TeCaO4 (I41md), at 300 K
functional: ML-r2SCAN+U
median MFP of heat-carrying phonons: 31.7 nm

Lu7 Nd1 O12 (No. 6), T = 300 K
functional: ML-r2SCAN meta-GGA
median MFP of heat-carrying phonons: 101 nm

Ac1 Ba4 Mn3 O12 (No. 166), T = 300 K
functional: ML-r2SCAN+U
median MFP of heat-carrying phonons: 2.77 nm

Co1 Ga1 Ni1 O4 (No. 9), T = 300 K
functional: ML-r2SCAN+U
median MFP of heat-carrying phonons: 155 nm